Learned estimates of DFT results for known or invented materials (not calculations)

K<sub>3</sub>BAs<sub>2</sub> (space group C2/c), Ge<sub>B</sub> defect; ML-HSE (remark: further charges may be stable); acceptor ionization energy (0/1-): 1.20 eV
Rh(001) on BaWO4(001) (scheelite structure); ML-r2SCAN+rVV10 with HSE06 band edges; barrier height Φ<sub>Bn</sub>: 2.35 eV
cesium mercury iodide CsHgI<sub>3</sub> (space group I4/mmm), (110) facet, from the bulk band edges; ML-HSE; IP: 6.30 eV
cubic BeS (110) deposited on cubic Na<sub>2</sub>Se (111), fit 2; ML-r2SCAN+rVV10 with HSE06 band edges; valence band offset of BeS with respect to Na<sub>2</sub>Se: -2.34 eV